Wherever a method is named below, the value is a machine-learned estimate of what it would give, not a calculation or measurement. Some random noise has been added.

Using estimated HSE06 hybrid DFT, we find that the pair binding energy for neutral pair from neutral constituents (positive means attraction) for interstitial Au next to interstitial O in wurtzite GaN (P63mc) is 1.3 eV.
What does estimated r2SCAN meta-GGA give for the energy of segregation (dopant at the optimal interface site minus dopant in the semiconductor) of the Y5Ge3/Si (111) heterointerface hosting Al at an interstitial site (remark: an idealized interface)? -2.56 eV.
This section concerns the (As_Ge–Cl_i) defect complex in Ge, whose Eb (energy cost of separating the pair) for neutral pair from neutral constituents in estimated HSE06 hybrid DFT is 1.3 eV.
For the Ag (111)/IrO2 (100) junction incorporating 14.2 N atoms per square nanometre (remark: this method has passed no lab check, and failed one on pairs that react), the relaxed work of separation (impurity left on the energetically preferred surface) expected from estimated r²SCAN+rVV10 is 0.78 J m⁻².
The estimated r2SCAN meta-GGA prediction for the work of separation of TiAl (101) on tetragonal zirconia-type HfO2 (101) with F at a dose of 6.7e14 cm^-2 trapped beneath the film (remark: not checked against measurements) is 0.55 J m⁻².
For Br_Ge–Hᵢ in diamond-cubic Ge (Fd3̄m, no. 227), estimated HSE06 hybrid DFT gives the binding energy (positive if they attract) (between neutral defects) as 1.92 eV.
At the estimated r²SCAN+rVV10 level, the relaxed separation energy per unit area for the Sn (100)/Nb-terminated Nb2AlC (0001) interface after the addition of C at an areal density of 9.0 nm^-2 (remark: this method has passed no lab check, and failed one on pairs that react) is 2.0 J m⁻².
The estimated r²SCAN+rVV10 number for the work of separation (relaxed separated slabs minus the joined interface, per unit area, with the impurity on its preferred side) of Sb (0001)/S-terminated Ti2SC (0001) with an amount of H equivalent to 1.43 ML between film and substrate (remark: this method has passed no lab check, and failed one on pairs that react) is 0.4 J m⁻².
The estimated r2SCAN meta-GGA data give the relaxed adhesion energy (work per area to split the interface, minimized over which surface keeps the impurity) for Sn-terminated Zr2SnC (0001) covered first with F at 5.8 atoms per nm² and then with Fe (110) (remark: not checked against measurements) as about 1.1 J m⁻².
The value we adopt for the estimated HSE06 hybrid DFT binding energy (positive if they attract) (between neutral defects) of a substitutional chromium dopant adjacent to a substitutional aluminum dopant in diamond-cubic Ge is about -0.2 eV.
Next is the complex formed by W on the B site and H on the N site (W_B–H_N) in c-BN, where estimated HSE06 hybrid DFT puts the binding energy (positive if they attract) (between neutral defects) at about 2.82 eV.
Estimated binding energy (positive if they attract) (between neutral defects) for a pair made of a substitutional tantalum dopant and a gold interstitial defect in α-germanium (estimated HSE06 hybrid DFT): about 2.8 eV.
Evaluating the pair binding energy (neutral defects, isolated defects minus complex) for a chlorine interstitial next to a fluorine interstitial in diamond-cubic germanium with estimated HSE06 hybrid DFT gives 1.0 eV.
Turning to the Al3Sc (111)/MgF2 (110) boundary decorated with Mn at 2/3 monolayer coverage (remark: not checked against measurements), the estimated r2SCAN meta-GGA work of separation (relaxed separated slabs minus the joined interface, per unit area, with the impurity on its preferred side) amounts to 0.71 J m⁻².
Density functional theory with estimated HSE06 hybrid DFT puts the binding energy (positive if they attract) (between neutral defects) for a pair made of N replacing Ge and Mg replacing Si ($\mathrm{N_{Ge}}$–$\mathrm{Mg_{Si}}$) in zinc blende SiGe (F$\bar{4}$3m, #216, ordered mixed crystal) at 2.61 eV.
Turning to interstitial Mo next to interstitial Nb in diamond cubic Si (Fd-3m), the estimated HSE06 hybrid DFT binding energy of the complex for neutral pair from neutral constituents (positive if bound) amounts to 0.8 eV.
The pair binding energy (neutral defects, positive = bound) that estimated HSE06 hybrid DFT assigns to a nickel–nickel defect pair (Ni(i)–Ni(i)) in Si-I is 0.54 eV.
Result for the vacancy-centred SnN3V cluster in diamond-cubic Ge (Fd-3m), estimated HSE06 hybrid DFT level, vacancy-dopant cluster binding energy (amount by which the neutral cluster lies below all its isolated neutral parts): 5.3 eV.
